Machine-learning estimates, not calculations

ML-predicted HSE06 gives As on Ga's site next to a vacancy of N in wurtzite GaN (P63mc) a binding energy (positive if they attract) (As_Ga(0) + v_N(-1) → As_Ga–v_N(-1)) of 2.14 eV.

estimated HSE06 predicts that the 1NN complex of Zn occupying one B site with Sr at a site normally held by B in zinc-blende BAs has a pair binding energy at total charge +1 of 0.72 eV.